Values estimated by a neural network for possibly hypothetical materials (not first-principles results):

ML-RPBE run on Mn3Pt4Si(101) slab [I4/mmm] finished: adsorption energy of OH by RPBE = -0.48 eV
ML-DFT (r2SCAN) run on Ba4Cu3Au(121) slab [Pmm2] finished: adsorption energy of O by r2SCAN = -1.96 eV
ML-DFT (r2SCAN) run on Ti4MoN4(001) slab [I4/m] finished: adsorption energy of F by r2SCAN = -1.79 eV
an ML model of the study of adsorption in HSE06+D4 (starting from r²SCAN's structures) run on Zr5As5Se4O(101) slab [Pnma] finished: adsorption energy of Cl by HSE06+D4 = -1.86 eV
an ML model of the study of adsorption in HSE06+D4 (starting from r²SCAN+rVV10's structures) run on Nb7C3 [Pnma], (001) surface finished: adsorption energy of S by HSE06+D4 = -3.84 eV
an ML model of the study of adsorption in HSE06+D4 (starting from r²SCAN's structures) run on HfIr [P-3m1], (10-13) surface finished: adsorption energy of H by HSE06+D4 = -0.90 eV
ML-BEEF-vdW, on RPBE's structures run on Rb2Po [Fm-3m], (221) surface finished: adsorption energy of N by BEEF-vdW = 2.40 eV
an ML model of the study of adsorption in HSE06+D4 (starting from r²SCAN's structures) run on TaTi(001) slab [Cmmm] finished: adsorption energy of H2O by HSE06+D4 = -1.12 eV
ML-RPBE run on Sr2SnTe3(11-1) slab [C2/c] finished: adsorption energy of OH by RPBE = 0.63 eV
ML-DFT (r2SCAN) run on Y21Sn2B6(111) slab [Fm-3m] finished: adsorption energy of N by r2SCAN = -3.14 eV
an ML model of the study of adsorption in HSE06 (starting from r²SCAN's structures) run on Cd3TeS2(010) slab [Cc] finished: adsorption energy of H by HSE06 = 1.27 eV
an ML model of the study of adsorption in HSE06 (starting from r²SCAN's structures) run on GaHgTe(11-20) slab [P63mc] finished: adsorption energy of H by HSE06 = 0.42 eV
an ML model of the study of adsorption in HSE06+D4 (starting from r²SCAN's structures) run on Ca2MgSi2O7(101) slab [P21/c] finished: adsorption energy of H2O by HSE06+D4 = -1.14 eV
ML-DFT (r2SCAN) run on Cu6ZnIn3 [P21/m], (101) surface finished: adsorption energy of H2O by r2SCAN = -0.30 eV
ML-RPBE run on MgTiGa2B3(001) slab [P2] finished: adsorption energy of CO by RPBE = -0.39 eV
an ML model of the study of adsorption in HSE06+D4 (starting from r²SCAN's structures) run on MoP2(001) slab [Pnma] finished: adsorption energy of O by HSE06+D4 = -0.15 eV
ML-RPBE run on Mg2Zr2V(001) slab [I4/mmm] finished: adsorption energy of C by RPBE = 2.15 eV
ML-BEEF-vdW, on RPBE's structures run on UW2SnSb(112) slab [Cmcm] finished: adsorption energy of HCOO by BEEF-vdW = -2.52 eV
ML-DFT (r2SCAN) run on La4IrP2F2(0001) slab [R-3m] finished: adsorption energy of O by r2SCAN = -1.82 eV
ML-RPBE run on NaCr2Te4 [R-3m], (0001) surface finished: adsorption energy of H by RPBE = 0.44 eV
ML-DFT (r2SCAN) run on GdSr3AlB(001) slab [I4/mmm] finished: adsorption energy of HCOO by r2SCAN = -3.73 eV
ML-RPBE run on Ag5Se3(010) slab [C2/m] finished: adsorption energy of N by RPBE = 2.61 eV
ML-DFT (r2SCAN) run on Ba2In2Ge2Bi13(110) slab [F-43m] finished: adsorption energy of CO by r2SCAN = -0.42 eV
ML-RPBE run on Ca7Y7Si2Ag7IrPd7(11-20) slab [P3m1] finished: adsorption energy of H by RPBE = -0.57 eV
ML-RPBE run on Nd2Ni12P7(10-10) slab [P-6] finished: adsorption energy of S by RPBE = -1.78 eV
ML-BEEF-vdW, on RPBE's structures run on Hf2GaRu5C2(100) slab [P4/mbm] finished: adsorption energy of H by BEEF-vdW = -0.74 eV
ML-DFT (r2SCAN) run on LaTiN2(10-14) slab [R-3m] finished: adsorption energy of O by r2SCAN = -1.19 eV
ML-RPBE run on Sc5Ga19Ge7Bi5(001) slab [P21] finished: adsorption energy of H by RPBE = 0.12 eV
ML-DFT (r2SCAN) run on MgVAs2(001) slab [I41/amd] finished: adsorption energy of F by r2SCAN = -0.77 eV
an ML model of the study of adsorption in HSE06+D4 (starting from r²SCAN's structures) run on Ca8Pt3Au2(131) slab [Cmmm] finished: adsorption energy of OH by HSE06+D4 = -2.21 eV
an ML model of the study of adsorption in HSE06+D4 (starting from r²SCAN's structures) run on Sc3Au5O12(110) slab [Ia-3d] finished: adsorption energy of O by HSE06+D4 = 2.26 eV
ML-RPBE run on GaInO4 [P2/c], (111) surface finished: adsorption energy of OOH by RPBE = 3.86 eV